Estimated by a model fitted to DFT

Fm-3m Au(100) on P-421m BaTe3(101) by ML-predicted r2SCAN+rVV10 (remark: this method failed a lab check: work of separation) → work of interfacial separation 1.1 J/m2
Be2C(111)/hexagonal CdS(0001)A interface by ML-predicted r2SCAN+rVV10 → work of interfacial separation 0.6 J/m2
Mo2B(211)/AgAlTe2(110) interface by ML-predicted r2SCAN+rVV10 (remark: this method failed a lab check: work of separation) → work of interfacial separation 1.8 J/m2
TiO2(101) [P42/mnm]/La4Ti3O12(01-12) interface by ML-predicted r2SCAN+rVV10 → work of interfacial separation 1.5 J/m2
TiRe(100)/Mo5Si3(100) interface by ML-predicted r2SCAN+rVV10 → work of interfacial separation 5.8 J/m2
Pd(001)/Li2SiO3(100) by ML-predicted r2SCAN+rVV10 (remark: this method failed a lab check: a work of adhesion's change between two substrates) → work of separation (WoS) 0.7 J/m2
FePt(001)/YScO3(100) interface by ML-predicted r2SCAN+rVV10 (remark: this method failed a lab check: work of separation) → work of interfacial separation 2.1 J/m2
InGaO3(11-20)/SnO(001) interface by ML-predicted r2SCAN+rVV10 → work of interfacial separation 0.5 J/m2
Hf(0001)/BaO-terminated BaZrO3(001) by ML-predicted r2SCAN+rVV10 (remark: this method failed a lab check: a work of adhesion's change between two substrates) → work of separation (WoS) 1.2 J/m2
PrSF(001)/Cu2ZnGeSe4(001) interface by ML-predicted r2SCAN+rVV10 → work of interfacial separation 0.9 J/m2
PrOI(001)/InP(110) interface by ML-predicted r2SCAN+rVV10 → work of interfacial separation 0.2 J/m2
LaRh(010)/LaPt2(111) interface by ML-predicted r2SCAN+rVV10 → work of interfacial separation 2.1 J/m2
Cu3Sn(021)/Ti5Se4(110) interface by ML-predicted r2SCAN+rVV10 → work of interfacial separation 1.1 J/m2
VTc(110)/B4C(010) interface by ML-predicted r2SCAN+rVV10 (remark: this method failed a lab check: work of separation) → work of interfacial separation 4.6 J/m2
PtSn(10-10)/K2SiF6(110) interface by ML-predicted r2SCAN+rVV10 (remark: this method failed a lab check: work of separation) → work of interfacial separation 0.3 J/m2
MoN(11-20)/CaI2(0001) interface by ML-predicted r2SCAN+rVV10 (remark: this method failed a lab check: work of separation) → work of interfacial separation 0.5 J/m2
MnAs(10-10)/Th(111) interface by ML-predicted r2SCAN+rVV10 → work of interfacial separation 2.5 J/m2
NdSb(100)/IrO2(110) interface by ML-predicted r2SCAN+rVV10 → work of interfacial separation 2.7 J/m2
Mn5Ge3(10-10)/NiB(110) interface by ML-predicted r2SCAN+rVV10 → work of interfacial separation 2.9 J/m2
Cr5B3(101)/ZrS(001) interface by ML-predicted r2SCAN+rVV10 → work of interfacial separation 2.3 J/m2
Nb4O5(100)/ScAuSn(100) interface by ML-predicted r2SCAN+rVV10 (remark: this method failed a lab check: work of separation) → work of interfacial separation 2.3 J/m2
PtSi(011)/Mg2PN3(100) interface by ML-predicted r2SCAN+rVV10 (remark: this method failed a lab check: work of separation) → work of interfacial separation 1.8 J/m2
P6/mmm TaB2(10-11) on Fd-3m LuIr2(111) by ML-predicted r2SCAN+rVV10 → work of interfacial separation 3.8 J/m2
K(100)/Bi2Ru2O7(100) interface by ML-predicted r2SCAN+rVV10 → work of interfacial separation 2.1 J/m2
TiSi2(010) [Cmcm]/KCl(110) interface by ML-predicted r2SCAN+rVV10 (remark: this method failed a lab check: work of separation) → work of interfacial separation 0.6 J/m2
Cmcm HfGe2(021) on Fm-3m Yb(110) by ML-predicted r2SCAN+rVV10 → work of interfacial separation 2.3 J/m2
Ga2Te5(121)/ZnAl2Te4(100) interface by ML-predicted r2SCAN+rVV10 → work of interfacial separation 0.4 J/m2
PmPo(100)/GaO2H(100) interface by ML-predicted r2SCAN+rVV10 (remark: this method failed a lab check: work of separation) → work of interfacial separation 1 J/m2
Fm-3m Cu(111) on P4/mmm TiAl(110) by ML-predicted r2SCAN+rVV10 → work of interfacial separation 3.3 J/m2
Pd(001)/rutile-type GeO2(110) by ML-predicted r2SCAN+rVV10 (remark: this method failed a lab check: a work of adhesion's change between two substrates) → work of separation (WoS) 1.2 J/m2
Zr3AlN(001)/NdB6(111) interface by ML-predicted r2SCAN+rVV10 → work of interfacial separation 2.5 J/m2
Hf5Si3(0001)/PtIn2(111) interface by ML-predicted r2SCAN+rVV10 → work of interfacial separation 3.4 J/m2